Properties predicted by machine learning for materials that may not exist (not first-principles results)

Calculations on KLi3Ca4In4F24 in P-1 with ML-r²SCAN yield a static relative permittivity of 7.

Calculations on a substitutional Cl impurity at the O site (Cl_{O}) in orthorhombic zirconium tungstate phosphate with ML-r2SCAN with HSE06 band edges (remark: further charges may be stable) yield a (+1/0) CTL above the VBM of 3.7 eV.

With ML-r2SCAN+rVV10, we obtain for NbGaSn₂Te₃Mo₄ in I4/m a shear elastic modulus of 41 GPa.

Calculations on amorphous Cu55P45 oxynitride with 22% N with ML-r2SCAN+rVV10 (remark: a learned potential made the glass) yield a density of 3.9 g cm⁻³.

Calculations on CuTe₂I (2L) with ML-r2SCAN+rVV10 (remark: this method failed a lab check) yield an interlayer separation energy of 0.30 J/m2.

With ML-r2SCAN+rVV10, we obtain for K(110) on WSi₂(001) (remark: this method failed a lab check) a work of separation (WoS) of 1.2 J/m2.

With an ML model of a dielectric-dependent hybrid+SOC, we obtain for the β-Ga₁.₇₅Al₀.₂₅O₃/β-Ga₂O₃ heterojunction, strained to β-Fe₂O₃ (010) (remark: this method failed a lab check) a conduction band offset of the second layer with respect to the first layer of -0.2 eV.

With ML-HSE06, we obtain for Mg4Ta2O9 in P-3c1 a high-frequency relative permittivity of 3.5.

With ML-r²SCAN, we obtain for ScAlSiSn3O11 in C2 (temperature: 300) an isotope-pure κ_ph at room temperature, averaged over directions (BTE, r2SCAN) of 10 W/mK.

With ML-r²SCAN, we obtain for the interface between Pd₃Ta and amorphous HfO₂, interfacial oxygen 4.5 nm⁻² (remark: a learned potential made the glass) an unrelaxed work of adhesion of 3.2 J/m2.

Calculations on the WNi₄/AlGaSb₂(110) contact with ML-r²SCAN yield an interfacial energy per unit area (γ_int) of 0.5 J/m2.

With an ML model of a learned potential, we obtain for melt-quenched amorphous Sb₂₁As₁₄S₆₅ a density of 3.5 g cm⁻³.

Calculations on interstitial H in DyTaO4 in C2/c (in the growth that favours it most) with ML-r2SCAN with HSE06 band edges (remark: further charges may be stable) yield a formation energy with the Fermi level at midgap of 1.0 eV.

Calculations on PdY₃S₄ in P4/mmm with ML-r²SCAN yield a shear elastic modulus of 37 GPa.

Calculations on a dilute Ba solute in molybdenum (Mo) in Im-3m with ML-r²SCAN yield a solution enthalpy referenced to the pure solute element of 6.2 eV.

With ML-PBEsol, we obtain for the (102) surface plane of IrCoZr₂Sb₂ in I-42d a surface formation energy of 1.9 J/m2.

Calculations on V₂Bi₄O₁₁ in P-1 with ML-r²SCAN yield a shear elastic modulus of 31 GPa.

Calculations on melt-quenched amorphous Si₂₀Ag₄₄S₃₆ with ML-r²SCAN (remark: a learned potential made the glass) yield a static k value of 15.

With ML-r²SCAN, we obtain for Be₃AgCu₅Re in P4mm a predicted E_gap of 0.0 eV.

With an ML model of a dielectric-dependent hybrid+SOC, we obtain for β-Al1.25In0.25Ga0.5O3/β-Al1.5In0.25Ga0.25O3 on β-Al0.75In0.5Ga0.75O3(010) (remark: this method failed a lab check) a conduction band offset of the second layer with respect to the first layer of 0.2 eV.

With ML-r²SCAN, we obtain for amorphous Ge24Si17Se59 (remark: a learned potential made the glass) a static k value of 11.

With ML-r²SCAN, we obtain for UPb₂Tl₃Se₆ in C2/m a static relative permittivity of 41.

Calculations on Ti2Cu7GeTe4Au2 in Cm with ML-r2SCAN+rVV10 yield a bulk modulus K of 84 GPa.

Calculations on Hg₇Ag₇MnLiBr₂₄ in Cmc2₁ with ML-vdW-DF-cx yield a formation energy per atom of -0.5 eV atom⁻¹.